Compound	Space group	Method	Remark	Result
hexagonal Pa-In compound PaIn$_{3}$(10$\bar{1}$1) surface	P6$_{3}$/mmc	ML-r²SCAN	-	E$_{vac}$ − E$_{F}$ 4.04 eV
SnS(100) (Pnma) on a Si(111) (Fd$\bar{3}$m) substrate, lattice match 4	-	ML-r²SCAN+rVV10	this method failed a lab check	W$_{sep}$ 1.24 J m-2